Approximate values from a learned model:

We ran ML-r2SCAN+rVV10 with HSE06 band edges on the CaTiO3 (100)–Pd (111) interface and found that its Ec − EF at the interface is 0.63 eV.
We ran ML-r2SCAN on Ga2Pd5La (Immm) and found that its formation energy is -0.74 eV/atom.
When a dilute Ir impurity in Pd is calculated with ML-r2SCAN, the enthalpy of dissolution of the solute from its elemental form is 0.46 eV.
When In5Y3Ca3S5 (Cmcm) is calculated with an ML model of the bands' velocities (r2SCAN, with PBEsol's spin-orbit correction), the plasma energy ħω_p (r2SCAN) is 2.97 eV.
We ran ML-r2SCAN on Tc3CoAs2 (C2/m) and found that its predicted band-gap energy is 0.00 eV.
When C2H5CuINS (0001) (P31c) is calculated with ML-r2SCAN+rVV10, the surface energy is 0.14 J/m^2.
We ran ML-HSE06+SOC on a CdZnO (Cd content 6.25%)/AlGaN (Al content 75%) heterostructure, coherently strained to (0001)-oriented ZnO (remark: this method failed a lab check) and found that its VBO (Cd0.0625Zn0.9375O − Al0.75Ga0.25N) is 0.42 eV.
When a Sr0.5Ca0.5TiO3/SrSnO3 heterostructure, coherently strained to (001)-oriented BaTiO3 is calculated with an ML model of a dielectric-dependent hybrid+SOC (remark: this method failed a lab check), the VBO (Sr0.5Ca0.5TiO3 − SrSnO3) is 0.97 eV.
When largely disordered Tc3Mo/a-ZrO2 is calculated with ML-r2SCAN (remark: a learned potential made the glass; this method failed a lab check), the effective metal work function is 4.16 eV.
When monoclinic Sb2AsS2 (20-1)/cubic BaSnO3 (100) is calculated with ML-r2SCAN+rVV10 with HSE06 band edges, the VBO (Sb2AsS2 − BaSnO3) is 2.59 eV.
When Bi2SrO4 (0001) (R-3m) (from the bulk band edges) is calculated with ML-HSE06, the E_vac − E_VBM is 5.10 eV.
We ran an ML model of the study of adsorption in HSE06 (starting from r2SCAN's structures) on CoN (110) (P213) and found that its HSE06 adsorption energy of F is -0.05 eV.
When the Ge–Cr antisite pair in CrGe2 (Pnma) (charge: 0) is calculated with ML-r2SCAN, the ΔE for site exchange of a nearby atom pair is 2.35 eV.
When MnO (10-10) (P63mc) is calculated with ML-RPBE, the COOH adsorption energy (RPBE) is -0.25 eV.
We ran ML-r2SCAN+U on Zn3Ti4CaO11 (P2/c) and found that its predicted band-gap energy is 0.70 eV.
When La2Y2TiZnGa24 (P4/nbm) is calculated with ML-r2SCAN, the predicted band-gap energy is 0.00 eV.
We ran ML-r2SCAN, averaged at 300 K, over all directions on Al10Ca6Ba9O30 (P222) and found that its ⟨mh*⟩ is 6.0 m0.
We ran ML-r2SCAN+rVV10 on a NiSi2 (110) contact to single-layer InSe and found that its unrelaxed work of adhesion is 0.33 J/m^2.
We ran ML-r2SCAN on Pd3Pt2Ru4 (C2/m) and found that its bare plasma frequency ωpl is 4.48 eV.
We ran an ML model of the study of adsorption in HSE06 (starting from r2SCAN+rVV10's structures) on AuLaAsO (001) (P4/nmm) and found that its HSE06 adsorption energy of O is 1.04 eV.
When the Al2SiO5 (101)–Nb (110) interface is calculated with ML-r2SCAN+rVV10 (remark: this method failed a lab check), the ideal work of separation is 1.44 J/m^2.
When amorphous silicon tantalum titanium oxide (Si0.86Ta0.09Ti0.05O2.045) is calculated with ML-r2SCAN (remark: a learned potential made the glass), the energy of formation per atom is -2.94 eV/atom.
When a neutral vacant S site in HfBaS3 (P4/mbm) (S-rich) is calculated with ML-r2SCAN, the formation energy is 3.02 eV.
We ran ML-r2SCAN on VCdNa3O5 (12-2) (P-1) and found that its E_vac − E_VBM is 4.80 eV.
When Ca migration by the vacancy mechanism in CaSi2O5 (C2/c) (charge: 2, path: the easiest) is calculated with ML-r2SCAN on a learned potential's paths, the migration barrier is 3.35 eV.
When Mn2P7S15 (P1) is calculated with ML-HSE06+D3, the formation energy is -0.35 eV/atom.
We ran ML-r2SCAN on IrIn2CuPt2Sc3 (Cm) and found that its bulk modulus is 129 GPa.
We ran ML-r2SCAN on WFe2 (112) (Cmme) and found that its electron work function is 4.45 eV.
We ran ML-r2SCAN on a neutral vacant Ag site in Pd8Ag7Sr23 (Fm-3m) (Ag-rich) and found that its formation energy is 0.41 eV.
We ran ML-r2SCAN+rVV10 on TiScSe3 (0001) (R-3) and found that its E_vac − E_VBM is 4.79 eV.
When crystalline NbZr/a-ZrO2 is calculated with ML-r2SCAN (remark: a learned potential made the glass; this method failed a lab check), the effective metal work function is 3.65 eV.
When Ru2SrNaO8 (I-4) is calculated with ML-HSE06, the predicted band-gap energy is 0.90 eV.